## Mg$_{12}$BeS$_{13}$ [R3]
ML-r²SCANh results
total magnetic moment per atom: 0.00 μ_B/atom

## amorphous Ti41Bi29Ga25Ta5 oxide
ML-r²SCAN+rVV10 results
remark: a learned potential made the glass
average bond length: 2.05 angstrom

## MgIn$_{2}$Se$_{2}$S$_{2}$ [R$\bar{3}$m], temperature: 300 K
ML-r²SCAN+rVV10 results
median free path of the heat carriers: 58 nm

## Ba$_{3}$MnO$_{5}$ [I4/mcm]
ML-r²SCAN+rVV10 shifted to the HSE06 gap results
589 nm absorption coefficient due to k-conserving transitions: 0 per μm